Surrogate-model predictions

Task: estimate the ML-r2SCAN+rVV10 result for the 1T'-MoTe2 (001)/iridium (111) interface.
Answer: work of separation W_sep 1.7 J/m2

Q: What does ML-r2SCAN+rVV10 give for the scandium monosilicide (010)/V3B2 (201) interface?
A: The work of separation W_sep is 3.1 J/m2.

Task: estimate the ML-r2SCAN+rVV10 result for Fm-3m Cu(100) on R-3m NaTmS2(10-14) (remark: this method failed a lab check: work of separation).
Answer: work of separation W_sep 1.3 J/m2

Q: What does ML-r2SCAN+rVV10 give for the tetragonal yttrium disilicide (001)/IrGe4 (10-10) interface?
A: The work of separation W_sep is 1.9 J/m2.

Task: estimate the ML-r2SCAN+rVV10 result for the copper vanadium selenide (110)/aluminum phosphide (100) interface.
Answer: work of separation W_sep 0.9 J/m2

Q: What does ML-r2SCAN+rVV10 give for I4/mcm CuAl2(110) on R-3m PtCoO2(0001)?
A: The work of separation W_sep is 6.6 J/m2.

Q: What does ML-r2SCAN+rVV10 give for the strontium molybdate (001)/zinc selenide (100) interface?
A: The work of separation W_sep is 0.8 J/m2.

Task: estimate the ML-r2SCAN+rVV10 result for the Gd2BiO2 (103)/aluminum phosphide (110) interface (remark: this method failed a lab check: work of separation).
Answer: work of separation W_sep 1.1 J/m2

Task: estimate the ML-r2SCAN+rVV10 result for the cubic lanthanum (100)/hexagonal zinc sulfide (10-10) [4H polytype] interface (remark: this method failed a lab check: work of separation).
Answer: work of separation W_sep 2.1 J/m2

Q: What does ML-r2SCAN+rVV10 give for the TiAlN2 (110) [rock salt (100)]/ThGe (100) interface?
A: The work of separation W_sep is 1.8 J/m2.

Task: estimate the ML-r2SCAN+rVV10 result for the palladium monogermanide (101)/beryllium fluoride (10-11) interface (remark: this method failed a lab check: work of separation).
Answer: work of separation W_sep 0.5 J/m2

Q: What does ML-r2SCAN+rVV10 give for the chromium aluminum carbide (0001)/SrSn (010) interface?
A: The work of separation W_sep is 1.8 J/m2.

Task: estimate the ML-r2SCAN+rVV10 result for the AgScO2 (01-12)/potassium hexafluorosilicate (111) interface.
Answer: work of separation W_sep 0.4 J/m2

Q: What does ML-r2SCAN+rVV10 give for the TiW (100) [bcc (100)]/zinc antimonate (100) interface (remark: this method failed a lab check: work of separation)?
A: The work of separation W_sep is 4.4 J/m2.

Q: What does ML-r2SCAN+rVV10 give for a platinum (111)/ilmenite-type zinc metatitanate (0001) stack (remark: this method failed a lab check: a work of adhesion's change between two substrates)?
A: The work of separation W_sep is 1.2 J/m2.

Q: What does ML-r2SCAN+rVV10 give for a rhodium (001)/wurtzite-type aluminum nitride (10−10) stack (remark: this method failed its lab check)?
A: The work of separation W_sep is 3.3 J/m2.

Task: estimate the ML-r2SCAN+rVV10 result for the arsenic (0001)/strontium hydride (001) interface (remark: this method failed a lab check: work of separation).
Answer: work of separation W_sep 0.5 J/m2

Task: estimate the ML-r2SCAN+rVV10 result for the SrTl (100)/indium (110) interface.
Answer: work of separation W_sep 1.4 J/m2

Task: estimate the ML-r2SCAN+rVV10 result for the TiRe (100)/argon (110) interface (remark: this method failed a lab check: work of separation).
Answer: work of separation W_sep 0.2 J/m2

Task: estimate the ML-r2SCAN+rVV10 result for the β-W (110)/Ba2ZnSb2 (011) interface (remark: this method failed a lab check: work of separation).
Answer: work of separation W_sep 2.1 J/m2

Task: estimate the ML-r2SCAN+rVV10 result for the dinickel silicide (100)/sodium selenide (110) interface (remark: this method failed a lab check: work of separation).
Answer: work of separation W_sep 1.2 J/m2

Task: estimate the ML-r2SCAN+rVV10 result for the gallium(II) sulfide (0001)/SrCaSi (001) interface.
Answer: work of separation W_sep 0.8 J/m2

Task: estimate the ML-r2SCAN+rVV10 result for the tantalum disilicide (0001)/platinum(II) sulfide (112) interface (remark: this method failed a lab check: work of separation).
Answer: work of separation W_sep 3.5 J/m2

Q: What does ML-r2SCAN+rVV10 give for the lanthanum borate (100)/zinc oxide (10-10) interface?
A: The work of separation W_sep is 1.1 J/m2.

Task: estimate the ML-r2SCAN+rVV10 result for the Ti2AlC (0001)/trigonal lanthanum oxide (0001) interface (remark: this method failed a lab check: work of separation).
Answer: work of separation W_sep 2.2 J/m2

Q: What does ML-r2SCAN+rVV10 give for the CaAg (001)/palladium (111) interface?
A: The work of separation W_sep is 3.2 J/m2.

Q: What does ML-r2SCAN+rVV10 give for the rubidium azide (101)/tin dioxide (100) interface?
A: The work of separation W_sep is 0.7 J/m2.

Task: estimate the ML-r2SCAN+rVV10 result for the scandium monosulfide (100)/CZTS (100) interface (remark: this method failed a lab check: work of separation).
Answer: work of separation W_sep 1.2 J/m2

Q: What does ML-r2SCAN+rVV10 give for Pd(111) on LaPO4(001) (monazite structure) (remark: this method failed a lab check: a work of adhesion's change between two substrates)?
A: The work of separation W_sep is 0.9 J/m2.

Task: estimate the ML-r2SCAN+rVV10 result for the copper disulfide (100)/NaHoS2 (10-14) interface (remark: this method failed a lab check: work of separation).
Answer: work of separation W_sep 0.6 J/m2

Task: estimate the ML-r2SCAN+rVV10 result for Pm-3m ScAl3(110) on P-4m2 Ga2AsP(100) [zincblende (110)] (remark: this method failed a lab check: work of separation).
Answer: work of separation W_sep 2 J/m2

Q: What does ML-r2SCAN+rVV10 give for the beryllium (0001)/Zr5Al3C (0001) interface?
A: The work of separation W_sep is 3.2 J/m2.